# Values estimated by a neural network for possibly hypothetical materials (not calculations)

an ML model of a learned potential run on melt-quenched amorphous Ga65Ge21Sb7As7 finished: density = 4.92 g/cm^3